Estimates, from a fitted model

Columns: ML-estimated thermal conductivity [W/(m K)]; ML-estimated highest phonon frequency [cm⁻¹]; ML-estimated volume per atom [Å³]; ML-estimated Debye temperature [K]; ML-estimated melting temperature [K]
Hg0.38Sn0.62S: 1.1 294 24.1 178 850
Co12 P7 Tm2: 3.3 453 12.07 464 1600
ZrIrPd: 14 253 16.58 308 2000
HgBr0.78F0.22: 0.42 290 27.7 107 520
Ni1 P1 Zr1: 11 389 14.12 448 2000
Eu0.96Sc0.04Cl2: 1.2 226 26.1 215 1100
Cl6 Mn1 Rb4: 1.0 216 31.2 189 830
Ir0.819Cr0.091S2: 9 461 16.55 328 1500
I3 Li4 Na9 O17 Si6: 1.5 1110 14.99 391 1300
Cu0.8448Au0.0352Ag0.1InTe2: 2.2 186 30.0 189 1000
B1 O3 Tl1: 7.3 1261 11.39 350 1300
Mn1 Nb2 Te6: 2.2 243 26.7 169 1300
Ti0.6706Y0.2874Nb0.112Al0.93: 15 354 18.27 479 1700
KY2.85Tb0.15F10: 2.4 519 13.51 402 1300
As2 Ca1 Si1: 5.0 434 23.4 274 1400
Ga1 Na1 O8 S3: 2.1 1088 13.74 333 720
Ho1.97Ni0.03O3: 7.5 614 14.72 395 2700
Mn3As4H12N2O16: 1.2 2542 10.65 337 660
Ni1 Si3: 29 430 14.70 542 1100
Mn2O: 10 476 11.64 441 1600
Ba2 Bi3 Br23 Cs7 Li3: 0.24 213 36.6 132 840
AgAl0.98Ga0.02Te2: 1.1 318 29.5 186 1100
Co1 Cu4 O7 Sn2: 3.3 703 12.61 347 1400
Ge2 Rh2 S7: 8 429 19.45 301 1200